Output of a DFT surrogate for materials that may not exist (not calculations).

GeSe2 (Fdd2), Fe on Ge's site
functional: an ML model of the study of a defect (r²SCAN+rVV10, against HSE06's band edges)
remark: further charges may be stable
energy of formation of the defect with the Fermi energy at the gap centre, in the growth limit that favours it: 0.8 eV

Al2InGaAg4Te8 (Pna21, orthorhombic), Te monovacancy, at the allowed chemical potentials that minimize its formation energy
functional: ML-r²SCAN with HSE06 band edges
remark: further charges may be stable
defect formation energy with EF halfway between the VBM and CBM: 1.8 eV

InGeTe3 (P-31m, trigonal), F dopant on a Te site, at the allowed chemical potentials that minimize its formation energy
functional: ML-r²SCAN+rVV10 with HSE06 band edges
remark: further charges may be stable
defect formation energy with EF halfway between the VBM and CBM: 0.9 eV

Sb4Se3S3 (Pmc21, orthorhombic), interstitial H
functional: an ML model of the study of a defect (r²SCAN+rVV10, against HSE06's band edges)
remark: further charges may be stable
energy of formation of the defect with the Fermi energy at the gap centre, in the growth limit that favours it: 0.8 eV

LaSc4InN6 (P21/m, monoclinic), La self-interstitial, at the allowed chemical potentials that minimize its formation energy
functional: ML-r²SCAN with HSE06 band edges
remark: further charges may be stable
defect formation energy with EF halfway between the VBM and CBM: 6.5 eV

gallium(III) nitride (P63mc, hexagonal), interstitial Cu
functional: an ML model of the study of a defect (r²SCAN, against HSE06's band edges)
remark: further charges may be stable
energy of formation of the defect with the Fermi energy at the gap centre, in the growth limit that favours it: 4.4 eV

Cu2GeTeS2 (Imm2, orthorhombic), Mg dopant on a Cu site
functional: an ML model of the study of a defect (r²SCAN, against HSE06's band edges)
remark: further charges may be stable
energy of formation of the defect with the Fermi energy at the gap centre, in the growth limit that favours it: 0.8 eV

GaAl4N5 (Cmc21), interstitial Na
functional: an ML model of the study of a defect (r²SCAN, against HSE06's band edges, with one trapped carrier's self-interaction removed)
remark: further charges may be stable
energy of formation of the defect with the Fermi energy at the gap centre, in the growth limit that favours it: 4.1 eV

SrCu2S2 (Fddd, orthorhombic), S monovacancy, at the allowed chemical potentials that minimize its formation energy
functional: ML-r²SCAN with HSE06 band edges
remark: further charges may be stable
defect formation energy with EF halfway between the VBM and CBM: 2.6 eV

Tb2GeO5 (Cmc21, orthorhombic), O monovacancy, at the allowed chemical potentials that minimize its formation energy
functional: ML-r²SCAN with HSE06 band edges
remark: further charges may be stable
defect formation energy with EF halfway between the VBM and CBM: 1.1 eV

BST50 (P4mm, tetragonal), Ba monovacancy, at the allowed chemical potentials that minimize its formation energy
functional: ML-r²SCAN with HSE06 band edges
remark: further charges may be stable
defect formation energy with EF halfway between the VBM and CBM: 1.2 eV

BaCa5Te6 (C2/m), interstitial H, in the growth that favours it most
functional: ML-r²SCAN+rVV10 with HSE06 band edges
remark: further charges may be stable
defect formation energy with EF halfway between the VBM and CBM: 2.0 eV

boron nitride (F-43m, cubic), Ni dopant on a B site
functional: an ML model of the study of a defect (r²SCAN, against HSE06's band edges)
remark: further charges may be stable
energy of formation of the defect with the Fermi energy at the gap centre, in the growth limit that favours it: 5.7 eV

Cu2CdGeSe3S (Cm, monoclinic), In dopant on a Cd site, at the allowed chemical potentials that minimize its formation energy
functional: ML-r²SCAN with HSE06 band edges
remark: further charges may be stable
defect formation energy with EF halfway between the VBM and CBM: 0.2 eV

calcium sulphide (F-43m, cubic), S monovacancy, at the allowed chemical potentials that minimize its formation energy
functional: ML-r²SCAN+rVV10 with HSE06 band edges
remark: further charges may be stable
defect formation energy with EF halfway between the VBM and CBM: 0.6 eV

Cs7LiTl5Sn8 (P-1, triclinic), Sn monovacancy, at the allowed chemical potentials that minimize its formation energy
functional: ML-r²SCAN with HSE06 band edges
remark: further charges may be stable
defect formation energy with EF halfway between the VBM and CBM: 0.9 eV